Surrogate-model predictions for materials that may not exist (not simulated directly):

Crystal, Theory, Remark, Electron injection barrier [eV]
amorphous Nd₀.₈Ti₀.₂O₁.₆ on top of single-layer tungsten disulfide, ML-r2SCAN with hybrid band edges, a learned potential made the glass; this method failed a lab check; 4f levels left out, 3.09
amorphous Si₀.₇Al₀.₃O₁.₈₅ on top of silicon, ML-r2SCAN with hybrid band edges, a learned potential made the glass; this method failed a lab check, 2.65
amorphous Ta₀.₆Al₀.₄O₁.₈N₀.₂ on top of silicon, ML-r2SCAN with hybrid band edges, a learned potential made the glass; this method failed a lab check, 0.66
amorphous Al₀.₉Y₀.₁O₀.₉₁N₀.₃₉ on top of single-layer molybdenum disulfide, ML-r2SCAN with hybrid band edges, a learned potential made the glass; this method failed a lab check, 2.14
amorphous Al₀.₉Ga₀.₁O₁.₅ on top of InGaAs₂, ML-r2SCAN with hybrid band edges, a learned potential made the glass; this method failed a lab check, 2.68
amorphous BLaO3 on GaN, ML-r2SCAN with hybrid band edges, a learned potential made the glass; this method failed a lab check, 2.64
amorphous Ta₀.₇La₀.₃O₁.₈₉N₀.₂₁ on top of Si₃Ge, ML-r2SCAN with hybrid band edges, a learned potential made the glass; this method failed a lab check, 1.12
amorphous Nb₀.₈Mg₀.₂O₁.₆N₀.₄ on top of 4H-SiC, ML-r2SCAN with hybrid band edges, a learned potential made the glass; this method failed a lab check, -0.60
amorphous Ti₀.₆Sn₀.₄O₁.₆ on top of single-layer tungsten disulfide, ML-r2SCAN with hybrid band edges, a learned potential made the glass; this method failed a lab check, 0.06
amorphous Ti0.8Mg0.2O1.8 on GaN, ML-r2SCAN with hybrid band edges, a learned potential made the glass; this method failed a lab check, 0.75
amorphous Al₀.₆Pr₀.₄O₁.₅ on top of single-layer molybdenum disulfide, ML-r2SCAN with hybrid band edges, a learned potential made the glass; this method failed a lab check; 4f levels left out, 3.18
amorphous In₀.₆Si₀.₄O₁.₄₆N₀.₁₆ on top of indium phosphide, ML-r2SCAN with hybrid band edges, a learned potential made the glass; this method failed a lab check, 0.57
amorphous La₀.₆Nb₀.₄O₁.₉ on top of gallium nitride, ML-r2SCAN with hybrid band edges, a learned potential made the glass; this method failed a lab check, 1.49
amorphous Ga₀.₅B₀.₅O₀.₃₃N₀.₇₈ on top of gallium nitride, ML-r2SCAN with hybrid band edges, a learned potential made the glass; this method failed a lab check, 1.58
amorphous thulium oxide on top of InGaSb₂, ML-r2SCAN with hybrid band edges, a learned potential made the glass; this method failed a lab check; 4f levels left out, 2.74
amorphous Ge0.8Hf0.2O1.22N0.52 on 4H-SiC, ML-r2SCAN with hybrid band edges, a learned potential made the glass; this method failed a lab check, -0.02
amorphous Hf2Nb2O9 on SiGe, ML-r2SCAN with hybrid band edges, a learned potential made the glass; this method failed a lab check, 0.87
amorphous Mg₀.₆Ti₀.₄O₁.₄ on top of 4H-SiC, ML-r2SCAN with hybrid band edges, a learned potential made the glass; this method failed a lab check, -0.03
amorphous PYO₄ on top of InGaAs₂, ML-r2SCAN with hybrid band edges, a learned potential made the glass; this method failed a lab check, 4.15
amorphous N₀.₆Mg₀.₄O₁.₃ on top of 4H-SiC, ML-r2SCAN with hybrid band edges, a learned potential made the glass; this method failed a lab check, 1.07
amorphous Al₀.₅Ba₀.₅O₀.₇₆N₀.₃₃ on top of SiGe, ML-r2SCAN with hybrid band edges, a learned potential made the glass; this method failed a lab check, 1.23
amorphous Ti₂Y₂O₇ on top of silicon, ML-r2SCAN with hybrid band edges, a learned potential made the glass; this method failed a lab check, 0.80
amorphous Y₀.₈B₀.₂O₁.₅ on top of 4H-SiC, ML-r2SCAN with hybrid band edges, a learned potential made the glass; this method failed a lab check, 0.46
amorphous La₀.₈Nb₀.₂Se₁.₇ on top of InGaAs₂, ML-r2SCAN with hybrid band edges, a learned potential made the glass; this method failed a lab check, 1.77